Estimates for ideal, clean interfaces

formula & theory & remark & result \\
\hline
cubic BeTe(111)B/orthorhombic Bi$_{2}$O$_{2}$S(021) stack & estimated r2SCAN+rVV10 & - & work of separation per unit area 0.7 J/m2 \\
orthorhombic Ti$_{6}$Ge$_{5}$(010)/orthorhombic YScO$_{3}$(100) stack & estimated r2SCAN+rVV10 & this method failed a lab check: work of separation & work of separation per unit area 1.8 J/m2 \\
I4/mmm In(101) on Im-3m Na(100) & estimated r2SCAN+rVV10 & - & work of separation per unit area 0.8 J/m2 \\
Cmcm Y3Ge4(001) on Pnma NdScO3(100) & estimated r2SCAN+rVV10 & this method failed a lab check: work of separation & work of separation per unit area 1.6 J/m2 \\
hexagonal BN(0001)/monoclinic PbTi$_{3}$O$_{7}$(001) stack & estimated r2SCAN+rVV10 & - & work of separation per unit area 0.4 J/m2 \\
cubic GaSb(110)/tetragonal GeO$_{2}$(110) stack & estimated r2SCAN+rVV10 & - & work of separation per unit area 0.9 J/m2 \\
cubic Mo$_{3}$Ga(111)/trigonal SnSe$_{2}$(0001) stack & estimated r2SCAN+rVV10 & this method failed a lab check: work of separation & work of separation per unit area 3.5 J/m2 \\
Pm-3m Ti3AlN(100) on P63/mmc Ru(10-10) & estimated r2SCAN+rVV10 & - & work of separation per unit area 4.7 J/m2 \\
P4/nmm CaHBr(001) on P63mc MgTe(11-20) & estimated r2SCAN+rVV10 & - & work of separation per unit area 0.2 J/m2 \\
Fd-3m Mg2GeO4(110) on Pnma SrZrO3(001) & estimated r2SCAN+rVV10 & - & work of separation per unit area 3.1 J/m2 \\
cubic LuPd(111)/cubic Co(100) stack & estimated r2SCAN+rVV10 & - & work of separation per unit area 3 J/m2 \\
orthorhombic ScGe(010)/orthorhombic Sb$_{2}$S$_{3}$(101) stack & estimated r2SCAN+rVV10 & this method failed a lab check: work of separation & work of separation per unit area 1.4 J/m2 \\
cubic SrHg(110)/trigonal Ba$_{5}$Nb$_{4}$O$_{15}$(0001) stack & estimated r2SCAN+rVV10 & this method failed a lab check: work of separation & work of separation per unit area 0.9 J/m2 \\
cubic YSb(100)/rhombohedral Ni$_{3}$Se$_{2}$(10$\bar{1}$1) stack & estimated r2SCAN+rVV10 & - & work of separation per unit area 1.3 J/m2 \\
monoclinic Ni$_{3}$Sn$_{4}$(20$\bar{1}$)/rhombohedral BiAlO$_{3}$(11$\bar{2}$0) stack & estimated r2SCAN+rVV10 & this method failed a lab check: work of separation & work of separation per unit area 1.2 J/m2 \\
orthorhombic TiGe$_{2}$(010)/tetragonal FePd(001) stack & estimated r2SCAN+rVV10 & - & work of separation per unit area 3.5 J/m2 \\
cubic TaN(100)/hexagonal Tm(0001) stack & estimated r2SCAN+rVV10 & - & work of separation per unit area 3 J/m2 \\
I4/mmm Ba2ZrO4(110) on P21/c As2S3(010) & estimated r2SCAN+rVV10 & - & work of separation per unit area 0.5 J/m2 \\
cubic Cu(100)/rhombohedral KLaO$_{2}$(10$\bar{1}$4) stack & estimated r2SCAN+rVV10 & this method failed a lab check: work of separation & work of separation per unit area 0.7 J/m2 \\
F-43m CdTe(100) on F-43m YNiBi(100) & estimated r2SCAN+rVV10 & - & work of separation per unit area 1.5 J/m2 \\
orthorhombic WTe$_{2}$(001)/cubic CuI(100) stack & estimated r2SCAN+rVV10 & this method failed a lab check: work of separation & work of separation per unit area 0.3 J/m2 \\
tetragonal Cu$_{2}$CdSnTe$_{4}$(001)/cubic LiI(100) stack & estimated r2SCAN+rVV10 & - & work of separation per unit area 0.4 J/m2 \\
P42/mnm IrO2(100) on R-3c LaAlO3(01-12) & estimated r2SCAN+rVV10 & this method failed a lab check: work of separation & work of separation per unit area 1.5 J/m2 \\
tetragonal Zr$_{9}$S$_{2}$(001)/monoclinic ZnWO$_{4}$(010) stack & estimated r2SCAN+rVV10 & this method failed a lab check: work of separation & work of separation per unit area 2.6 J/m2 \\
Ag(111) on BN(110) (zinc blende structure) & estimated r2SCAN+rVV10 & this method failed its lab check & interface separation energy 0.9 J/m2 \\
hexagonal Ba$_{4}$Ta$_{2}$O$_{9}$(0001)/4H SiC(10$\bar{1}$0) stack & estimated r2SCAN+rVV10 & - & work of separation per unit area 0.9 J/m2 \\
P213 RhSi(100) on Fm-3m K2PtCl6(100) & estimated r2SCAN+rVV10 & this method failed a lab check: work of separation & work of separation per unit area 0.4 J/m2 \\
orthorhombic Ru$_{5}$Si$_{3}$(100)/rhombohedral B$_{13}$C$_{2}$(01$\bar{1}$2) stack & estimated r2SCAN+rVV10 & - & work of separation per unit area 4.7 J/m2 \\
hexagonal Ti$_{2}$AlC(0001)/rhombohedral Ti$_{8}$C$_{5}$(0001) stack & estimated r2SCAN+rVV10 & - & work of separation per unit area 5.5 J/m2 \\
cubic Pd$_{3}$Sn(111)/trigonal SrGeTeO$_{6}$(0001) stack & estimated r2SCAN+rVV10 & this method failed a lab check: work of separation & work of separation per unit area 0.5 J/m2 \\
cubic YH$_{2}$(111)/orthorhombic ZrGe$_{2}$(010) stack & estimated r2SCAN+rVV10 & - & work of separation per unit area 2.4 J/m2 \\
Pm-3m Ba3SnO(100) on Pm-3m K3OI(100) & estimated r2SCAN+rVV10 & this method failed a lab check: work of separation & work of separation per unit area 1.4 J/m2 \\